Surrogate-model predictions

Formula & Theory & Remark & Result \\
\hline
YMg(100) [Pm$\bar{3}$m]/YSb(100) [Fm$\bar{3}$m] & ML-predicted r2SCAN+rVV10 & - & work per unit area to separate the interface into two free surfaces 1.54 J/m^2 \\
SrZnO$_{2}$(001) [Pnma]/Ge$_{2}$ON$_{2}$(100) [Cmc2$_{1}$] & ML-predicted r2SCAN+rVV10 & - & work per unit area to separate the interface into two free surfaces 3.1 J/m^2 \\
YNbO$_{4}$(010) [C2/c]/SrWO$_{4}$(112) [I4$_{1}$/a] & ML-predicted r2SCAN+rVV10 & - & work per unit area to separate the interface into two free surfaces 1.02 J/m^2 \\
Pm-3m TiRe(111) on R-3m Bi2Te2S(0001) & ML-predicted r2SCAN+rVV10 & this method failed a lab check: work of separation & work per unit area to separate the interface into two free surfaces 2.33 J/m^2 \\
LaNi$_{2}$(100) [Fd$\bar{3}$m]/Cu(100) [Fm$\bar{3}$m] & ML-predicted r2SCAN+rVV10 & - & work per unit area to separate the interface into two free surfaces 3.27 J/m^2 \\
TaSe$_{3}$(001) [P2$_{1}$/m]/LaH$_{2}$(110) [Fm$\bar{3}$m] & ML-predicted r2SCAN+rVV10 & - & work per unit area to separate the interface into two free surfaces 1.69 J/m^2 \\
AgMg(110) on TiSi(210) (FeB structure) & ML-predicted r2SCAN+rVV10 & this method has passed no lab check, and failed one on pairs that react & reversible work per unit area to separate the interface into two free surfaces 1.98 J/m^2 \\
Pm-3m LaPd3(100) on Pnma LaYO3(100) & ML-predicted r2SCAN+rVV10 & this method failed a lab check: work of separation & work per unit area to separate the interface into two free surfaces 1.28 J/m^2 \\
Ni$_{2}$B(110) [I4/mcm]/Sr$_{2}$NI(0001) [R$\bar{3}$m] & ML-predicted r2SCAN+rVV10 & this method failed a lab check: work of separation & work per unit area to separate the interface into two free surfaces 0.59 J/m^2 \\
MgB$_{2}$(0001) [P6/mmm]/Co$_{2}$FeAl(110) [Fm$\bar{3}$m] & ML-predicted r2SCAN+rVV10 & - & work per unit area to separate the interface into two free surfaces 4.82 J/m^2 \\
Cmcm TaB(001) on P-3m1 La2O3(0001) & ML-predicted r2SCAN+rVV10 & this method failed a lab check: work of separation & work per unit area to separate the interface into two free surfaces 1.85 J/m^2 \\
Im-3m K(110) on P63/mmc VP(10-10) & ML-predicted r2SCAN+rVV10 & - & work per unit area to separate the interface into two free surfaces 0.98 J/m^2 \\